Machine-learning estimates, not calculations

Formula & Case & Method & Remark & Result \\
\hline
beta-SiC & Bi replacing a Si atom paired with P on the C site & ML-estimated HSE06 & shallow levels aren't counted & E_C − ε(+2/+1) 0.19 eV \\
θ-Al2O3 & Ca_Al-F_i complex & estimated HSE06 & shallow levels aren't counted & +1/0 thermodynamic level below the CBM 6.25 eV \\
quartz-type GeO2 & nearest-neighbor pair of a Zr_Ge substitution and Ca on the Ge site & ML-HSE06 & shallow levels aren't counted & distance of the 0/-1 level below the conduction band 2.93 eV \\
anatase (TiO2) & interstitial H next to interstitial N & estimated HSE06 & shallow levels aren't counted & distance of the +6/+4 level below the conduction band 2.19 eV \\